Rough figures, taken from calculations and perturbed at random

Compound & Space group & Case & Method & Remark & Complex binding energy for Mg$_{Hf}^{0}$ + F$_{i}^{-}$ ⇌ (Mg$_{Hf}$–F$_{i}$)$^{-}$ (positive means attraction) [eV] \\
\hline
monoclinic HfO2 & P21/c & Mg on Hf's site next to interstitial F & approximate HSE06 & Mg_Hf–F_i(-1) can rearrange into a lower defect; Mg_Hf–F_i can rearrange into a lower defect; F_i can rearrange into a lower defect & 1.95 \\